Estimates, from a fitted model

# ML-estimated bulk modulus K [GPa]; ML-estimated thermal conductivity k [W/mK]; ML-estimated formation enthalpy [eV/atom]
Al2Be3Ge6O18 = 154 7.6 -2.5
YbSbO3 = 84 3.21 -2.6
ZnInS = 43.2 4.74 -0.55
Rb2CuBrF9 = 18.5 0.85 -1.9
CdGa2Cl8 = 12.5 0.93 -1.4
Ni2MgH6 = 81 24.5 -0.10
Zr2AlN MAX phase = 156 28.4 -1.2
Co2LuO4 = 187 5.8 -2.2
Ru2FeIn = 195 18.6 -0.02
Tl0.92Au0.08 = 36.5 19.4 -0.01
MgMn2Bi2 = 37.9 3.05 -0.12
Zr7Si = 102 7.4 -0.36
Nb0.25Mo0.75 (Im-3m) = 237 131 -0.10
Cd4As2O7 = 79 2.23 -1.4
BaIn6 = 37.6 16.7 -0.30
Ba4Sm2Sr2O9 = 87 1.16 -3.2
SbS2F = 21.5 1.71 -0.8
Ta2Pd3S8 = 28.5 4.22 -0.76
SnSc2Te4 = 41.6 1.09 -1.0
Cs3SrO2 = 16.4 0.96 -1.5
Fe1.23Sb0.77O4 = 214 17.0 -1.7
MnCu2O4 = 132 3.47 -1.2
V2Al2C = 162 12.4 -0.43
Ba3Co2O6 = 104 1.66 -2.3
Be3TlCl7 = 14.7 0.90 -1.6
BInSc = 109 34.5 -0.66
Sm6Te6AsPO25 = 80 1.24 -2.4
Ga4Br7 = 12.7 1.62 -1.0
osmium(IV) fluoride = 28.2 3.14 -1.7
Cs2IrO3 = 38.0 1.48 -1.3
RbLaV2O7 (P2_1/c) = 42.7 1.51 -2.8
Ta0.6W0.4B = 327 47.2 -0.69